# Neural-network predictions for known or invented materials

- amorphous Ba0.8Ta0.2O1.11N0.12/4H-SiC gate stack: ML-r2SCAN with hybrid band edges (remark: a learned potential made the glass; this method failed a lab check) conduction-band offset ΔEc (Ba0.8Ta0.2O1.11N0.12 relative to 4H-SiC) -0.24 eV